Machine-learning estimates, not calculations

Crystal & Functional & Remark & Result \\
\hline
Fm$\bar{3}$m BaS(100)/Pmc2$_{1}$ ScAlN$_{2}$(010) [wurtzite (10-10)] & ML-predicted r²SCAN+rVV10 & - & separation work 0.87 J/m² \\
Cmcm Nb$_{2}$B$_{3}$(010)/P$\bar{3}$m1 PtSe$_{2}$(0001) & ML-predicted r²SCAN+rVV10 & - & separation work 2.09 J/m² \\
Fd$\bar{3}$m LaRh$_{2}$(100)/P4/mmm CoPt(101) & ML-predicted r²SCAN+rVV10 & - & separation work 3.22 J/m² \\
P6$_{2}$22 NbGe$_{2}$(0001)/P4/mmm TiAl(101) & ML-predicted r²SCAN+rVV10 & - & separation work 3.92 J/m² \\
P4/nmm InBi(102) on P3121 Te(10-10) & ML-predicted r²SCAN+rVV10 & this method failed a lab check: work of separation & separation work 0.34 J/m² \\
P4/mmm NbRu(110)/Pnma AlO$_{2}$H(100) & ML-predicted r²SCAN+rVV10 & this method failed a lab check: work of separation & separation work 1.21 J/m² \\
F$\bar{4}$3m InAs(100)/P6$_{3}$/mmc MoTe$_{2}$(0001) & ML-predicted r²SCAN+rVV10 & - & separation work 0.34 J/m² \\
Fd$\bar{3}$m LaPt$_{2}$(100)/P6$_{3}$/mmc Ti$_{2}$GaN(0001) & ML-predicted r²SCAN+rVV10 & - & separation work 3.82 J/m² \\
TiAl(101) on an α-cristobalite-type SiO$_{2}$(001) substrate & ML-predicted r²SCAN+rVV10 & this method failed a lab check: a work of adhesion's change between two substrates & ideal work of separation (W$_{sep}$) 2.42 J/m² \\
P6$_{3}$/mmc ZrNi$_{3}$(10$\bar{1}$0)/Im$\bar{3}$m Na(100) & ML-predicted r²SCAN+rVV10 & - & separation work 1.42 J/m² \\
Fm-3m Yb(111) on P63/mmc Ru(10-11) & ML-predicted r²SCAN+rVV10 & - & separation work 3.33 J/m² \\
Fd$\bar{3}$m Ge(110)/F$\bar{4}$3m CuBr(110) & ML-predicted r²SCAN+rVV10 & - & separation work 1 J/m² \\
Pnnm CaCl$_{2}$(010)/R$\bar{3}$m RbHoS$_{2}$(10$\bar{1}$4) & ML-predicted r²SCAN+rVV10 & - & separation work 0.52 J/m² \\
P$\bar{3}$m1 ZrTe$_{2}$(0001)/Pm$\bar{3}$m Ti$_{3}$AlN(110) & ML-predicted r²SCAN+rVV10 & - & separation work 2.1 J/m² \\
Pd(001) on a LaB$_{6}$(111) substrate & ML-predicted r²SCAN+rVV10 & this method has passed no lab check, and failed one on pairs that react & ideal work of separation (W$_{sep}$) 2.87 J/m² \\
Im-3m Cs(100) on Fm-3m TiC(100) & ML-predicted r²SCAN+rVV10 & - & separation work 0.51 J/m² \\
P6$_{3}$/mmc Ru(10$\bar{1}$1)/Pnma Ba$_{3}$GeO(010) & ML-predicted r²SCAN+rVV10 & this method failed a lab check: work of separation & separation work 1.36 J/m² \\
P6$_{3}$/mcm Ti$_{5}$Si$_{3}$(0001)/P6$_{3}$/m Sr$_{3}$GaN$_{3}$(0001) & ML-predicted r²SCAN+rVV10 & this method failed a lab check: work of separation & separation work 2.78 J/m² \\
R$\bar{3}$m B$_{13}$C$_{2}$(01$\bar{1}$2)/F$\bar{4}$3m ZnS(100) & ML-predicted r²SCAN+rVV10 & this method failed a lab check: work of separation & separation work 2.92 J/m² \\
Pnnm PtO$_{2}$(010)/Fm$\bar{3}$m PbTe(110) & ML-predicted r²SCAN+rVV10 & - & separation work 1.77 J/m² \\
Fd$\bar{3}$m ZrW$_{2}$(110)/Pm$\bar{3}$m TaIr$_{3}$(100) & ML-predicted r²SCAN+rVV10 & - & separation work 5.47 J/m² \\
P6$_{3}$/mcm Ti$_{5}$Si$_{3}$(10$\bar{1}$0)/Fm$\bar{3}$m Th(100) & ML-predicted r²SCAN+rVV10 & - & separation work 2.83 J/m² \\
Pbam Ru$_{5}$Si$_{3}$(010)/P4/nmm LaSF(001) & ML-predicted r²SCAN+rVV10 & this method failed a lab check: work of separation & separation work 1.66 J/m² \\
P-421c Pd4Se(001) on I4/mmm TiH2(112) & ML-predicted r²SCAN+rVV10 & - & separation work 3.32 J/m² \\
Fm$\bar{3}$m Rh$_{2}$P(100)/Pnma Ni$_{2}$Si(100) & ML-predicted r²SCAN+rVV10 & - & separation work 4.43 J/m² \\
Fd$\bar{3}$m PrMg$_{2}$(110)/Pm$\bar{3}$m FeRh(100) & ML-predicted r²SCAN+rVV10 & - & separation work 3.09 J/m² \\
P2/c ScTaO4(110) on R-3m NaInS2(10-14) & ML-predicted r²SCAN+rVV10 & - & separation work 0.82 J/m² \\
Pm$\bar{3}$m Ni$_{3}$Ge(100)/Fm$\bar{3}$m Ir$_{2}$P(100) & ML-predicted r²SCAN+rVV10 & - & separation work 5.47 J/m² \\
Pm$\bar{3}$m NdZn(100)/I4/mmm BaO$_{2}$(001) & ML-predicted r²SCAN+rVV10 & this method failed a lab check: work of separation & separation work 5.34 J/m² \\
R$\bar{3}$ ZnPtF$_{6}$(01$\bar{1}$2)/I$\bar{4}$2d AgGaTe$_{2}$(110) & ML-predicted r²SCAN+rVV10 & - & separation work 0.4 J/m² \\
R$\bar{3}$c AlF$_{3}$(10$\bar{1}$4)/P2$_{1}$2$_{1}$2$_{1}$ Ag$_{2}$GeO$_{3}$(001) & ML-predicted r²SCAN+rVV10 & - & separation work 1.55 J/m² \\
Im$\bar{3}$m V(100)/Pmn2$_{1}$ Cu$_{2}$HgSiS$_{4}$(010) & ML-predicted r²SCAN+rVV10 & this method failed a lab check: work of separation & separation work 3.43 J/m² \\